Estimated by a model fitted to DFT

ML-HSE06 predicts that the B_Al-V_Al complex in α-Al2O3 (remark: shallow levels aren't counted) has a +1/0 thermodynamic level (from VBM) of 1.09 eV.
estimated HSE06 gives the nearest-neighbour configuration of Ag occupying one Si site and one Ru atom in place of a host C atom in 4H-SiC (remark: shallow levels aren't counted) a ε(+1/0) − E_V of 1.54 eV.
surrogate HSE06 predicts that Na substituting for Ga beside Hf on the Ga site in β-Ga2O3 in C2/m (remark: shallow levels aren't counted) has a 0/-1 thermodynamic level (from VBM) of 1.01 eV.
ML-estimated HSE06 predicts that the In_Zr-N_O complex in monoclinic ZrO2 in P21/c (remark: shallow levels aren't counted) has a ε(+3/+2) − E_V of 1.76 eV.
ML-HSE06 gives Cd on Hf's site next to O on Hf's site in m-HfO2 (remark: shallow levels aren't counted) a ε(-5/-6) above the valence band maximum of 4.89 eV.
ML-predicted HSE06 predicts that indium substituting for silicon next to a manganese atom occupying a silicon site in β-Si3N4 (remark: shallow levels aren't counted) has an energy of the -2/-3 transition above the valence band top of 3.95 eV.
ML-HSE06 gives a vacant silicon site next to a H_i interstitial in α-quartz SiO2 (remark: shallow levels aren't counted) a thermodynamic charge transition level (0/-1) from the valence band of 3.12 eV.